At the ML-r²SCAN+rVV10 level, Fr4RbAlAuBr9 [P-1] (at 300 K) shows a phonon thermal conductivity of the isotopically pure crystal of 0.240 W/(m·K). According to ML-r²SCAN+U, LiBiMo2Se8 [P-1] (at 300 K) has a phonon thermal conductivity of the isotopically pure crystal of 1.55 W/(m·K).